Machine-learning estimates, not calculations

When Fm-3m PbSe(110) on P-4m2 InGaSb2(100) [zincblende (110)] is calculated with estimated r2SCAN+rVV10, the work of separation W$_{sep}$ is 0.9 J/m².